ML-r2SCAN with HSE06's shift gives glassy Te0.67Se0.28As0.05 (remark: a learned potential made the glass; this method failed a lab check) a predicted Tauc gap of 0.6 eV. ML-r2SCAN with HSE06 band edges gives LuSi on GaAs(110) (remark: this method failed a lab check) a φ_Bn of 0.5 eV. ML-RPBE gives the (101) surface of Ag4Au4Sb (space group I4/mmm) an E_ads(S) from RPBE of -0.1 eV. ML-DFT-r2SCAN predicts that the (10-10) surface of Sr2FePd (space group P-3m1) has a vacuum work function of 2.4 eV. ML-BEEF-vdW, on RPBE's structures predicts that a (0001)-oriented surface of Ti3Pd2AuBN2 (space group P3m1) has an adsorption energy ΔE_ads of OOH calculated with the BEEF-vdW functional of 4.2 eV. ML-DFT-r2SCAN gives Sc5Tl6 (space group I4/mmm) a formation energy per atom of -0.3 eV per atom. ML-DFT-r2SCAN predicts that Ca2Pt4TlGa3 (space group P-4m2) has an unscreened plasma frequency of 4.4 eV. ML-r2SCAN+rVV10 with HSE06 band edges gives monolayer HfSe2 on Pd(111) (remark: this method failed a lab check) a φ_Bn of 0.4 eV. ML-DFT-r2SCAN gives Al6In6Pt2Rh7W (space group R-3m) a bulk modulus of 167 GPa. ML-r2SCAN+rVV10 with HSE06 band edges predicts that a LaS(100)/Ca4Sb2O(001) stack (remark: this method failed a lab check) has a φ_Bn of 0.0 eV. ML-r2SCAN+U gives Co3Sb3MoF19 (space group C2/c) a valence-band hole effective mass of 25 m_0. ML-DFT-r2SCAN predicts that Au5AlSn2 (space group C2/m) has a shear elastic modulus of 17 GPa. ML-RPBE predicts that a (10-1)-oriented surface of Y3Ag8 (space group C2/m) has an E_ads(O) from RPBE of -1.7 eV. ML-r2SCAN+rVV10 gives Li-terminated LiAlO2(101) with a Nb(110) overlayer (remark: this method failed a lab check) a separation work of 1.2 J m-2. ML-DFT-r2SCAN predicts that the (0001) surface of BaCu3 (space group R-3m) has a specific surface energy of 0.5 J m-2. ML-r2SCAN with HSE06's shift predicts that glassy Zr0.53Nb0.31Ba0.16O2 (remark: a learned potential made the glass; this method failed a lab check) has a predicted Tauc gap of 4.6 eV. ML-r2SCAN+U gives Na2MgMn2F10 (space group I-43m) an effective mass of electrons of 10 m_0. ML-r2SCAN+rVV10 predicts that a (0001)-oriented surface of Pr3TaO4Cl6 (space group P6_3/m) (remark: 4f levels left out) has an ionization energy of 8.3 eV. ML-DFT-r2SCAN predicts that Sc3SiSb2 (space group Immm) has an unscreened plasma frequency of 3.4 eV. ML-r2SCAN with HSE06 band edges gives Au vacancy in Ba2AuP (space group R-3m) (remark: further charges may be stable) a (0/-1) level relative to the valence band maximum of 1.2 eV. ML-DFT-r2SCAN gives a (120)-oriented surface of NiCa3Lu8O16 (space group Pmn2_1) an ionization energy of 4.3 eV. ML-DFT-r2SCAN predicts that Ru4P3 (space group I4132) has an unscreened plasma frequency of 1.9 eV. an ML model of a dielectric-dependent hybrid + spin-orbit coupling gives the junction between LaAl0.5Sc0.5O3 and BaZr0.75Sn0.25O3 on LaScO3(001) (remark: this method failed a lab check) a barrier height for electrons going from the first layer to the second layer of -0.9 eV. ML-HSE06 + spin-orbit coupling gives the junction between AlP and AlAsSb (Sb fraction 0.3125) on InP(001) (remark: this method failed a lab check) a barrier height for holes going from the first layer to the second layer of -0.5 eV.